Approximate values from a learned model (not simulated directly):

ML-r2SCAN+U+rVV10 gives NaO12Ru2V3 (P-1, No. 2) an electron band mass of 4.6 mₑ. ML-r2SCAN gives libethenite-type zinc hydroxyphosphate an electron band mass of 0.43 mₑ.